# Approximate values from a learned model for materials that may not exist

Nb3SBr7 in P3m1, Te on Br's site, in the growth that favours it most by ML-r2SCAN+rVV10 with HSE06 band edges (remark: further charges may be stable) => formation energy with Fermi level at valence band top (charge -1) 1.6 eV
CsMn6InSb2Rh6 in Pm-3 by ML-DFT (r2SCAN) => magnetic moment 0.39 μB per atom
C4H7AgTc2O3 in C2221 by ML-r2SCAN+rVV10 => universal anisotropy index 1.3
Ba3GaN3 in P2_1/c by ML-r2SCAN shifted to the HSE06 gap => refractive index at long wavelengths 2.6
LiAgI2 in P3m1 by ML-r2SCAN shifted to the HSE06 gap + SOC => refractive index at 589 nm (across c) 2.0
Sr6TiO8 in Fm-3m, aluminum incorporated on the titanium sublattice (AlTi) by ML-hybrid DFT (HSE06) (remark: further charges may be stable) => transition level below conduction band (0/-1) 3.6 eV
Tl4PbO3 in Pbca by ML-r2SCAN shifted to the HSE06 gap => birefringence at long wavelengths 0.07
Th9Co3Os3Rh2 in I4/mmm by ML-DFT (r2SCAN) => magnetic moment 0.00 μB per atom
Sr4Zn3GaAg8Sn3Ge in P3 by ML-DFT (r2SCAN) => interband ε2 (1.25 eV) 24
MoRuReIn in F-43m by ML-r2SCAN+rVV10 => Young's modulus 268 GPa
BaNd2MnSe5 in I4/mcm by ML-DFT (r2SCAN) => distance to the next conduction band of its spin 0.3 eV
La6Mg3Sc2Bi11C9 in I4mm by ML-DFT (r2SCAN) => density 7.5 g/cm³
In2Nb6VCl18 in R-3 by ML-r2SCAN+U => log moment slope with log volume 0.0
Zn2AsCl in I-42d by ML-r2SCAN+rVV10 => Debye temperature of the mean phonon frequency 292 K
a-Si–P–Ca–O (14.6 at.% Si, 10.5 at.% P, 9.8 at.% Ca and 65.2 at.% O) by ML-r2SCAN+rVV10 (remark: a learned potential made the glass) => mean bond length 1.88 Å
RaGeN2 in P6_3/mmc by ML-DFT (r2SCAN) => electron mass (in the ab plane) 0.25 m_e